Surrogate-model predictions

| crystal | method | remark | work of separation [J/m²] |
|---|---|---|---|
| cubic LaRu2(100) deposited on rhombohedral La4Ti3O12(10-14) | ML-estimated r²SCAN+rVV10 | this method failed a lab check: work of separation | 1.91 |
| monoclinic TiO(201) deposited on tetragonal HfO2(001) | ML-estimated r²SCAN+rVV10 | this method failed a lab check: work of separation | 1.82 |
| orthorhombic Nb2C(011) deposited on TaN(10-10) (P-6m2) | ML-estimated r²SCAN+rVV10 | - | 2.24 |
| tetragonal Sn(101) deposited on hexagonal Ru(0001) | ML-estimated r²SCAN+rVV10 | - | 3.1 |
| rhombohedral Ni3S2(10-11) deposited on WC-type MoP(10-11) | ML-estimated r²SCAN+rVV10 | - | 2.29 |
| Cmcm TiSi2(010) on Fm-3m Co2FeAl(100) | ML-estimated r²SCAN+rVV10 | - | 4.64 |
| monoclinic Pt5Se4(001) deposited on rhombohedral Ni3C(10-14) | ML-estimated r²SCAN+rVV10 | - | 2.84 |
| cubic LaMg(100) deposited on bcc Ta(110) | ML-estimated r²SCAN+rVV10 | - | 2.49 |